Learned estimates of DFT results for known or invented materials (not first-principles results):

* GaAs0.5625Sb0.4375/AlAs0.5625Sb0.4375 on GaAs(001): ML-HSE06 with spin–orbit coupling (remark: this method failed a lab check) CBM of AlAs0.5625Sb0.4375 relative to GaAs0.5625Sb0.4375 -0.15 eV
* two-layer Bi2S3: ML-r2SCAN+rVV10 (remark: this method failed a lab check) ideal work of separation 0.271 J m-2
* hexagonal EuWCO3F2 (space group No. 176): ML-r2SCAN+U mh* 48 m₀
* Br solute in Al at 400 K: ML-r2SCAN meta-GGA free energy of grain boundary segregation -1.65 eV
* hexagonal SnRbAs (space group No. 186): ML-r2SCAN+rVV10 ΔEf -0.47 eV per atom
* orthorhombic Bi2O3 (bismuth sesquioxide) (space group No. 56), nitrogen on the oxygen site: ML-HSE06 hybrid DFT (remark: further charges may be stable) acceptor level (0/−1) above Ev 1.09 eV
* Y3Ni2PdIn3 (space group I4/mmm): ML-r2SCAN meta-GGA plasma energy 3.79 eV
* Nb7V7SnPbO38 (space group P-1): ML-HSE06 hybrid DFT predicted band gap Eg 2.95 eV
* film of crystalline TaAlN2 on hafnium oxide: ML-r2SCAN meta-GGA (remark: a learned potential made the glass; this method failed a lab check) EWF 3.94 eV
* CaReO3 (space group C2/m): ML-r2SCAN meta-GGA ΔEf -2.29 eV per atom
* a-Al0.52Zn0.48OxNy (N/(N+O) = 0.14): ML-r2SCAN+rVV10 (remark: a learned potential made the glass) energy of formation ΔEf -2.26 eV per atom
* a-Al0.37Zr0.33Hf0.23Ti0.07O1.815: ML-r2SCAN+rVV10 (remark: a learned potential made the glass) density 5.71 g/cm^3
* rhombohedral Si2SeI2 (space group No. 166): ML-HSE06+D3 ΔEf -0.05 eV per atom
* K9SbAs3Se11 (space group P213): ML-HSE06 hybrid DFT ε_inf 4.33
* monolayer SnS on NiTe2: ML-r2SCAN+rVV10 with HSE06 band edges (remark: this method failed a lab check) n-type Schottky barrier 1.24 eV
* tetragonal Au2HgF8 (space group No. 124): ML-r2SCAN meta-GGA mh* 3.6 m₀
* orthorhombic MgSiN2 (magnesium silicon nitride) (space group No. 33), at T = 300 K: ML-r2SCAN meta-GGA lattice contribution to thermal conductivity in the isotopically pure limit 61 W/m-K
* Sc2Ni4ZnSb (space group P4/mmm): ML-r2SCAN, quasi-harmonic to first order mean linear thermal expansion coefficient at room temperature from r2SCAN 15.9 ×10⁻⁶ K⁻¹
* triclinic Mn4Mg2O7Cl (space group No. 2): ML-r2SCAN+U predicted band gap Eg 0.97 eV
* tetragonal MgTc2W3Hf2 (space group No. 123): ML-r2SCAN meta-GGA elastic shear modulus 94 GPa
* monolayer ZrS3 on ZrTe2: ML-r2SCAN+rVV10 unrelaxed work of adhesion 0.27 J m-2
* two-layer LuOI: ML-r2SCAN+rVV10 (remark: this method failed a lab check) ideal work of separation 0.265 J m-2
* a-B77Ti23 (2.581 g/cc): ML-r2SCAN+rVV10 (remark: a learned potential made the glass) modulus of elasticity 350 GPa
* β-(InxGa1−x)2O3 (x = 0.25)/β-(AlxGa1−x)2O3 (x = 0.75) heterojunction (substrate: β-AlGaO3(010)): an ML model of a dielectric-dependent hybrid with spin–orbit coupling (remark: this method failed a lab check) CBM of β-Al1.5Ga0.5O3 relative to β-In0.5Ga1.5O3 2.14 eV
* monoclinic Pd12Ni28Ga3La10 (space group No. 6): ML-r2SCAN meta-GGA plasma energy 1.96 eV
* Zn3Te2S (space group Cc): ML-r2SCAN meta-GGA directionally averaged lattice thermal conductivity κl at room temperature for a monoisotopic composition (Peierls–Boltzmann equation, r2SCAN) 10.8 W/m-K
* tetragonal Os2Ir2Tl15Dy9 (space group No. 111), (103) face: ML-r2SCAN+rVV10 surface energy per unit area 1.06 J m-2
* amorphous 43.8K2O·21.5Al2O3·34.7TiO2: ML-r2SCAN+rVV10 (remark: a learned potential made the glass) energy of formation ΔEf -2.76 eV per atom
* tetragonal Ga9Hf2Sc (space group No. 123): ML-r2SCAN meta-GGA predicted band gap Eg 0.00 eV
* tetragonal Hf8Y7Sb3Te2As2C6 (space group No. 123): ML-r2SCAN meta-GGA plasma energy 2.84 eV
* triclinic Cr3GaS5 (space group No. 1): ML-r2SCAN, quasi-harmonic to first order mean linear thermal expansion coefficient at room temperature from r2SCAN 13.3 ×10⁻⁶ K⁻¹
* zinc(10-10)–single-layer platinum disulfide interface: ML-r2SCAN+rVV10 with HSE06 band edges (remark: this method failed a lab check) n-type Schottky barrier 0.78 eV